* glassy Si0.5Al0.34Sc0.16O0.734N0.677: ML-r2SCAN+rVV10 (remark: a learned potential made the glass) density 3.08 g/cm³
* BaMgSc2NiPdO9 (P-1): ML-r²SCAN electron effective mass 7.8 m₀
* amorphous SiO2/HfO2 stack with an oxide layer whose cations are 50% calcium and 50% gallium: ML-r²SCAN (remark: a learned potential made the glass; this method failed a lab check; the HfO2 is largely crystalline) gate threshold voltage shift -0.456 V
* silver potassium lead oxide (AgKPbO3) (C2/c, #15): ML-r²SCAN estimated band gap Eg 0.43 eV
* 1L palladium disulfide/Ta2Se interface: ML-r2SCAN+rVV10 unrelaxed work of adhesion 0.33 J m-2
* CdF2 (Fm-3m), Cd migration by the interstitial mechanism, charge: 2, path: the easiest: ML-r2SCAN on a learned potential's paths migration barrier Em 0.82 eV
* La3 O7 P1 (Pnma, #62): ML-r²SCAN lattice contribution to the thermal conductivity at 300 K (directional average, single isotope per element, r2SCAN + BTE) 2.27 W/(m K)
* ruthenium manganese gallium carbide (RuMnGa2C) (P4/mmm, #123): ML-r²SCAN plasma energy ħω_p 3.61 eV
* amorphous Ca45Se55: ML-r²SCAN (remark: a learned potential made the glass) ε(0) 14.2
* MgCu2Co3 intermetallic (P6/mmm, #191), (10-12)-oriented surface: ML-r²SCAN E_vac − EF 4.22 eV
* mercury zinc fluoride (HgZn2F6) (P-6, #174): ML-r²SCAN high-frequency dielectric constant ε∞ (r2SCAN) 2.88
* Bi7 O9 Rb3 Se3 (P63, #173): ML-r²SCAN electron effective mass 0.87 m₀
* Ba3Ca7Si16Ag2Pd12 (P-6m2): ML-r²SCAN plasma energy ħω_p 3.82 eV
* V3Al on an a-HfO2 substrate: ML-r²SCAN (remark: a learned potential made the glass) unrelaxed W_sep 2.67 J m-2
* Sr2In2O5 (C2/m): ML-HSE estimated band gap Eg 3.01 eV
* glassy (Al2O3)0.42(GeO2)0.473(Y2O3)0.107: ML-r²SCAN (remark: a learned potential made the glass) ε(0) 9.9